Surrogate-model predictions for known or invented materials (not first-principles results)

| Crystal | Theory | Remark | n-type SBH [eV] |
|---|---|---|---|
| ZrSi2(010)/Zn2SiO4(21-31), coincidence cell 3 | ML-r²SCAN+rVV10 with HSE06 band edges | this method failed a lab check | 0.84 |
| TaC(100)/PdS2(001) | ML-r²SCAN+rVV10 with HSE06 band edges | this method failed a lab check | 0.22 |
| Pnma PtSi(101) on Cmc21 Ge2ON2(100) | ML-r²SCAN+rVV10 with HSE06 band edges | this method failed a lab check | 2.19 |
| Nb(110)/SrN6(011) | ML-r²SCAN+rVV10 with HSE06 band edges | this method failed a lab check | 1.66 |
| CrB4(001)/KBrO3(11-20) | ML-r²SCAN+rVV10 with HSE06 band edges | this method failed a lab check | 2.00 |
| Imma BaAg2(112) on F-43m InP(110) | ML-r²SCAN+rVV10 with HSE06 band edges | this method failed a lab check | 0.38 |
| Sb2Te(0001)/hexagonal BN(0001) | ML-r²SCAN+rVV10 with HSE06 band edges | this method failed a lab check | 3.04 |
| HfSi(001)/GaPO4(10-10), coincidence cell 3 | ML-r²SCAN+rVV10 with HSE06 band edges | this method failed a lab check | 0.61 |
| ScPt3(100)/Y2GeO5(110) | ML-r²SCAN+rVV10 with HSE06 band edges | this method failed a lab check | 1.96 |
| ScB12(110)/GeS(100) | ML-r²SCAN+rVV10 with HSE06 band edges | this method failed a lab check | 0.71 |
| Ta5B6(010)/cubic BN(110) | ML-r²SCAN+rVV10 with HSE06 band edges | this method failed a lab check | 3.08 |
| Fm-3m Au(110) on Fm-3m Li2Te(111) | ML-r²SCAN+rVV10 with HSE06 band edges | this method failed a lab check | 1.51 |
| NiGe(001)/BaSe3(100), coincidence cell 3 | ML-r²SCAN+rVV10 with HSE06 band edges | this method failed a lab check | 0.90 |
| NbB2(10-11)/cubic GaN(100) | ML-r²SCAN+rVV10 with HSE06 band edges | this method failed a lab check | 1.05 |
| Im-3m Mo(110) on P63mc AlN(0001)A, fit 2 | ML-r²SCAN+rVV10 with HSE06 band edges | this method failed a lab check | 2.76 |
| P63/mmc MnSb(10-10) on I-42m Cu2ZnGeSe4(001) | ML-r²SCAN+rVV10 with HSE06 band edges | this method failed a lab check | 0.29 |
| AuSn(0001)/HfS3(001), coincidence cell 2 | ML-r²SCAN+rVV10 with HSE06 band edges | this method failed a lab check | 0.25 |
| fcc Co(110)/YInO3(10-10) | ML-r²SCAN+rVV10 with HSE06 band edges | this method failed a lab check | 0.47 |
| Sr(0001)/InGaN2(010) [wurtzite (10-10)] | ML-r²SCAN+rVV10 with HSE06 band edges | this method failed a lab check | 0.14 |
| Al(100)/InGaSb2(100) [zincblende (110)] | ML-r²SCAN+rVV10 with HSE06 band edges | this method failed a lab check | -0.07 |
| Mo3Si(111)/KHoS2(0001) | ML-r²SCAN+rVV10 with HSE06 band edges | this method failed a lab check; 4f levels left out | 2.01 |
| Ni3Se2(10-11)/SrTiN2(001) | ML-r²SCAN+rVV10 with HSE06 band edges | this method failed a lab check | 1.20 |
| AlTi4N3(0001)/MgAl2C2(0001) | ML-r²SCAN+rVV10 with HSE06 band edges | this method failed a lab check | 1.18 |
| Zn(0001)/KO(111) | ML-r²SCAN+rVV10 with HSE06 band edges | this method failed a lab check | 3.40 |
| Pm-3m FeCo(110) on F-43m GaAs(100) | ML-r²SCAN+rVV10 with HSE06 band edges | this method failed a lab check | 1.09 |
| Im-3m Ta(110) on P63/mmc BaNiO3(10-10) | ML-r²SCAN+rVV10 with HSE06 band edges | this method failed a lab check | 0.54 |
| V3Si(100)/Ba2ZrO4(001) | ML-r²SCAN+rVV10 with HSE06 band edges | this method failed a lab check | 0.53 |
| Fd-3m MgCu2(111) on Pca21 ZrO2(100) | ML-r²SCAN+rVV10 with HSE06 band edges | this method failed a lab check | 0.97 |
| Pm-3m TiRu(100) on I-4 ZnGa2Te4(100) | ML-r²SCAN+rVV10 with HSE06 band edges | this method failed a lab check | 1.11 |
| Pt(111)/Rb2PbCl6(111) | ML-r²SCAN+rVV10 with HSE06 band edges | this method failed a lab check | -0.04 |
| Cu3Au(111)/CuBr(110) | ML-r²SCAN+rVV10 with HSE06 band edges | this method failed a lab check | 1.26 |
| K(100)/MgGeAs2(101) | ML-r²SCAN+rVV10 with HSE06 band edges | this method failed a lab check | 0.48 |